Q: What does ML-r2SCAN+rVV10 give for Au (111) on top of ZnF2 (110) (remark: this method failed a lab check)?
A: The contact angle is 126 degrees.

Q: What does ML-r2SCAN+rVV10 give for Ni(111) on Si-ended Mo3Si(110) (A15 structure) (remark: this method failed a lab check)?
A: The contact angle is 47 degrees.

Task: estimate the ML-r2SCAN+rVV10 result for K (110) on top of Hf-terminated SrHfO3 (010) (remark: this method failed a lab check).
Answer: contact angle 0 degrees

Q: What does ML-r2SCAN+rVV10 give for Cd (0001) on top of BeO (11−20) (remark: this method failed a lab check)?
A: The contact angle is 98 degrees.

Task: estimate the ML-r2SCAN+rVV10 result for Ta(110) on TaB(111) (CrB structure) (remark: this method failed a lab check).
Answer: contact angle 38 degrees

Task: estimate the ML-r2SCAN+rVV10 result for Au (001) on top of HfSi2 (111) (remark: this method failed a lab check).
Answer: contact angle 38 degrees

Q: What does ML-r2SCAN+rVV10 give for W (110) on top of CaWO4 (112) (remark: this method failed a lab check)?
A: The contact angle is 133 degrees.

Task: estimate the ML-r2SCAN+rVV10 result for Ru (0001) on top of RuB2 (110) (remark: this method failed a lab check).
Answer: contact angle 62 degrees